Machine-learning estimates, not calculations

[ML-predicted r2SCAN+rVV10] Pnma Sb2Se3(100) on Pnma CaSnO3(001): work of separation per unit area = 0.65 J m⁻²
[ML-predicted r2SCAN+rVV10] orthorhombic PdGe (111)/CsCl-type SmRh (110) junction: work of separation per unit area = 2.64 J m⁻²
[ML-predicted r2SCAN+rVV10] P63/mmc NiSb(0001) on Cmcm TiSi2(021): work of separation per unit area = 3.46 J m⁻²
[ML-predicted r2SCAN+rVV10] rhombohedral LaCuO3 (11-20)/hexagonal Ti (0001) junction: work of separation per unit area = 7.5 J m⁻²
[ML-predicted r2SCAN+rVV10] hexagonal FeSn (0001)/cubic TiIr3 (110) junction: work of separation per unit area = 4.63 J m⁻²
[ML-predicted r2SCAN+rVV10] NiAs-type RhTe (10-11)/CaFe2O4-type SrY2O4 (100) junction (remark: this method failed a lab check: work of separation): work of separation per unit area = 0.7 J m⁻²
[ML-predicted r2SCAN+rVV10] orthorhombic TiSi (001)/rhombohedral BaSnF6 (11-20) junction (remark: this method failed a lab check: work of separation): work of separation per unit area = 1 J m⁻²
[ML-predicted r2SCAN+rVV10] monoclinic MgV2O6 (10-1)/tetragonal SrAu2O4 (110) junction: work of separation per unit area = 1.01 J m⁻²
[ML-predicted r2SCAN+rVV10] tetragonal NbP (101)/α-Th (100) junction: work of separation per unit area = 3.39 J m⁻²
[ML-predicted r2SCAN+rVV10] P6/mmm YB2(11-20) on P63/mcm Sc5Ge3(10-10): work of separation per unit area = 2.75 J m⁻²
[ML-predicted r2SCAN+rVV10] columbite CaNb2O6 (100)/monoclinic LaTaO4 (001) junction: work of separation per unit area = 1.61 J m⁻²
[ML-predicted r2SCAN+rVV10] marcasite-type CuSe2 (010)/SiO2 (001) (P41212) junction (remark: this method failed a lab check: work of separation): work of separation per unit area = 0.67 J m⁻²
[ML-predicted r2SCAN+rVV10] CsCl-type TmTl (111)/NaTl-type LiGa (111) junction: work of separation per unit area = 1.55 J m⁻²
[ML-predicted r2SCAN+rVV10] fluorite-type NiSi2 (111)/orthorhombic InS (010) junction (remark: this method failed a lab check: work of separation): work of separation per unit area = 1.24 J m⁻²
[ML-predicted r2SCAN+rVV10] cubic LaRh2 (110)/cubic SrO (100) junction (remark: this method failed a lab check: work of separation): work of separation per unit area = 1.47 J m⁻²
[ML-predicted r2SCAN+rVV10] I4/mcm Hf2Ge(112) on P-3m1 PtS2(0001) (remark: this method failed a lab check: work of separation): work of separation per unit area = 2.47 J m⁻²
[ML-predicted r2SCAN+rVV10] C15 NdMg2 (110)/monoclinic NbSb2 (20-1) junction: work of separation per unit area = 2.01 J m⁻²
[ML-predicted r2SCAN+rVV10] Al(111) on Y-ended YB2(0001) (aluminium diboride structure) (remark: this method has passed no lab check, and failed one on pairs that react): interface separation energy = 2.4 J m⁻²
[ML-predicted r2SCAN+rVV10] Im-3m Fe(110) on Pnma LaLuO3(100) (remark: this method failed a lab check: work of separation): work of separation per unit area = 1.74 J m⁻²
[ML-predicted r2SCAN+rVV10] F-43m GaSb(100) on Pnnm RuAs2(101): work of separation per unit area = 1.82 J m⁻²
[ML-predicted r2SCAN+rVV10] orthorhombic CoGe2 (110)/rhombohedral NiS (02-21) junction: work of separation per unit area = 2.16 J m⁻²
[ML-predicted r2SCAN+rVV10] P4/mmm CoPt(101) on Pnma YFeO3(110) (remark: this method failed a lab check: work of separation): work of separation per unit area = 1.25 J m⁻²
[ML-predicted r2SCAN+rVV10] cubic YbHg (100)/fluorite-type NiSi2 (110) junction: work of separation per unit area = 2.66 J m⁻²
[ML-predicted r2SCAN+rVV10] Pnma BiF3(010) on Pm-3m CsHgF3(100): work of separation per unit area = 0.56 J m⁻²
[ML-predicted r2SCAN+rVV10] cubic MgPd (110)/cubic ScB12 (110) junction: work of separation per unit area = 3.11 J m⁻²
[ML-predicted r2SCAN+rVV10] WC-type MoP (10-11)/trigonal BaSb2O6 (11-20) junction (remark: this method failed a lab check: work of separation): work of separation per unit area = 2.08 J m⁻²
[ML-predicted r2SCAN+rVV10] P63/mmc Ta2AlC(0001) on Pnma CoB(001): work of separation per unit area = 6.72 J m⁻²
[ML-predicted r2SCAN+rVV10] cubic Cu3Au (110)/rhombohedral Al6Ge5 (10-11) junction (remark: this method failed a lab check: work of separation): work of separation per unit area = 2.38 J m⁻²
[ML-predicted r2SCAN+rVV10] monoclinic Ga2O3 (100)/tetragonal KN3 (001) junction: work of separation per unit area = 0.4 J m⁻²
[ML-predicted r2SCAN+rVV10] rhombohedral PdCoO2 (01-12)/sulvanite-type Cu3TaTe4 (110) junction (remark: this method failed a lab check: work of separation): work of separation per unit area = 0.89 J m⁻²
[ML-predicted r2SCAN+rVV10] rhombohedral CaCO3 (10-11)/monoclinic HfZrO4 (10-2) [ferroelectric hafnia (210)] junction: work of separation per unit area = 1.54 J m⁻²
[ML-predicted r2SCAN+rVV10] P63/mmc Ti(10-10) on Pm-3m BaNbO3(100): work of separation per unit area = 3.11 J m⁻²